ML-r²SCAN gives Ca2Pt4GeSi3 [P-4m2] a ρ_0λ along the best axis of 10.0 ×10⁻¹⁶ Ω m². ML-r²SCAN gives Ga3MgAu4 [P4/mmm] a visible light transmittance of a 10 nm film of 16.3 %. ML-r²SCAN predicts that CuAuIn [P-62c] has a real part ε_1 of the complex permittivity for 633 nm light of -17.6. ML-r²SCAN predicts that Ba7Sn3B6PtO24 [R-3] has an energy of zero-point lattice vibrations of 82 meV per atom.